Machine-learning estimates, not calculations

* I4/mmm KrF2(112) on I4/mmm Ba3In2O6(001): ML-predicted r2SCAN+rVV10 work of separation (WoS) 0.5 J/m^2
* wurtz-stannite Cu2MgSiS4(010)/trigonal Mg3Nb6O11(10-10) stack: ML-predicted r2SCAN+rVV10 work of separation (WoS) 1.1 J/m^2
* fcc Th(100)/cubic TaC(100) stack: ML-predicted r2SCAN+rVV10 work of separation (WoS) 2.7 J/m^2
* rhombohedral B13C2(01-12)/orthorhombic InVO4(011) stack: ML-predicted r2SCAN+rVV10 (remark: this method failed a lab check: work of separation) work of separation (WoS) 2.7 J/m^2
* hexagonal ScB2(11-20)/tetragonal ZrO2(100) stack: ML-predicted r2SCAN+rVV10 (remark: this method failed a lab check: work of separation) work of separation (WoS) 3 J/m^2
* trigonal HfSe2(0001)/trigonal CaO2H2(0001) stack: ML-predicted r2SCAN+rVV10 work of separation (WoS) 0.3 J/m^2
* hexagonal NdGa2(0001)/CsCl-type NdCd(110) stack: ML-predicted r2SCAN+rVV10 work of separation (WoS) 2.2 J/m^2
* corundum-type Al2O3(01−12) covered by Pb(001): ML-predicted r2SCAN+rVV10 (remark: this method failed a lab check: a work of adhesion's change between two substrates) interfacial cleavage energy 0.4 J/m^2
* TaB(111) covered by Au(111): ML-predicted r2SCAN+rVV10 (remark: this method has passed no lab check, and failed one on pairs that react) interfacial cleavage energy 2.9 J/m^2
* C2/m TiO(201) on Pm-3m KMgF3(100): ML-predicted r2SCAN+rVV10 (remark: this method failed a lab check: work of separation) work of separation (WoS) 0.9 J/m^2
* CsCl-type TbZn(100)/cubic KMgF3(100) stack: ML-predicted r2SCAN+rVV10 (remark: this method failed a lab check: work of separation) work of separation (WoS) 0.9 J/m^2
* trigonal NiTe2(0001)/triclinic Bi4O7(010) stack: ML-predicted r2SCAN+rVV10 (remark: this method failed a lab check: work of separation) work of separation (WoS) 0.3 J/m^2